Machine-learning estimates, not calculations

With ML-estimated r2SCAN+rVV10, we obtain for the Bi₄Se₃ (0001) [R3̄m]/Zr₃GeO₈ (001) [I4̄2m] interface (remark: this method failed a lab check: work of separation) a separation work of 0.39 J/m2.
Calculations on an AgMg (110) coating on Ti-terminated 211 MAX-structured Ti₂SC (0001) with ML-estimated r2SCAN+rVV10 (remark: this method has passed no lab check, and failed one on pairs that react) yield an ideal work of separation (W_sep) of 2.85 J/m2.